crystal, functional, remark, work of separation [J/m²]
tetragonal Mo3B2(110) on trigonal calcium metaantimonate (10-11), ML-r2SCAN+rVV10, this method failed a lab check, 2.94
cubic SrHg(111) on tetragonal Ba2Nb5O9(001), ML-r2SCAN+rVV10, this method failed a lab check, 1.40
Pnma SrCaGe(100) on P213 CoSi(100), ML-r2SCAN+rVV10, this method failed a lab check, 1.74
hexagonal magnesium(0001) on tetragonal cadmium diarsenide (110), ML-r2SCAN+rVV10, this method failed a lab check, 1.02